Machine-learning estimates, not calculations

surrogate r2SCAN predicts that interstitial As atoms with charge +1 in TiO2 (anatase) has a migration barrier of 1.01 eV. surrogate r2SCAN gives interstitial S diffusion in YOF (R-3m) (rhombohedral, charge 0) a hopping barrier for long-range diffusion of 1.12 eV.